A machine-learned model estimated all of the following values to approximate the stated functional; they are not calculations or measurements. Some random noise has been added.

Result for Al at a site normally held by Si at the junction of Hf$_2$Ni (relaxed from COD 1524523) and Si(001) (remark: an idealized interface), ML-predicted r2SCAN level, minimum segregation energy (interface minus semiconductor interior, at the most favourable site): -1.28 eV.
Checked the ML-predicted r2SCAN segregation energy per atom (most stable interface position minus a position inside the semiconductor) for substitutional Te on the Si site located at the Si(001)/Zr$_3$In boundary (remark: an idealized interface) and got about -3.0 eV.
The table lists the ML-predicted r2SCAN segregation energy (dopant energy at the best interface site minus that inside the semiconductor) for Mo at an interstitial site at the buried interface of V$_2$C (relaxed from COD 1533881)-covered Si(001) (remark: an idealized interface) as about -2.1 eV.
ML-predicted r2SCAN puts the interface segregation energy (lowest-energy interface site minus semiconductor bulk site) for the vanadium interstitial at the Ge(111) face beneath a layer of NiGe (remark: an idealized interface) at about -2.53 eV.
Using ML-predicted r2SCAN, we find that the minimum segregation energy (interface minus semiconductor interior, at the most favourable site) for a substitutional Sb atom at the buried interface of Ti$_3$Au-covered Si(001) (remark: an idealized interface) is about -1.0 eV.
